Values estimated by a neural network

Compound & Space group & Theory & H adsorption energy (HSE06) [eV] \\
\hline
In$_4$TiO$_8$ (201) surface & C2/m & an ML model of the study of adsorption in HSE06 (starting from r²SCAN's structures) & -0.5 \\